- Cs3PtO2 [Pnnm]: ML-r²SCAN+rVV10 shifted to the HSE06 gap optical constant n at 589 nm 2.03
- Hg$_{7}$Mg$_{8}$ReTe$_{8}$S$_{8}$ [P1]: ML-r²SCAN+rVV10 highest magnetic moment on any atom 2.02 μB